Calculated results with some random noise added

| crystal | space group | system | theory | remark | result |
|---|---|---|---|---|---|
| HfZrO4 | Pc | 1NN complex of Al substituting for Hf with the Si-on-Hf substitution, an ordered alloy | approximate HSE06 | - | binding energy (positive if they attract) (Al_Hf(0) + Si_Hf(0) → Al_Hf–Si_Hf(0)) 0.81 eV |
| alpha-quartz SiO2 | P3221 | S occupying one O site next to C occupying one O site | approximate HSE06 | the host may rearrange around C_O–S_O(+2) | binding energy for C_O(+2) + S_O(0) → C_O–S_O(+2) 2.05 eV |
| beta-Ga2O3 | C2/m | Hf_Ga-S_O complex | approximate HSE06 | Hf_Ga–S_O(+5) may not be converged; the host may rearrange around Hf_Ga–S_O(+5); S_O(+4) may not be converged; the host may rearrange around S_O(+4) | binding energy (positive if they attract) (Hf_Ga(+1) + S_O(+4) → Hf_Ga–S_O(+5)) -1.15 eV |
| monoclinic HfO2 | - | complex of a single C atom replacing O and W occupying one Hf site at nearest-neighbour separation | approximate HSE06 | the host may rearrange around C_O–W_Hf(+8); C_O–W_Hf(+8) may not be converged; C_O–W_Hf can rearrange into a lower defect; the host may rearrange around C_O(+6); C_O(+6) may not be converged | binding energy with the Fermi level at the host's own trapped hole's level -2.44 eV |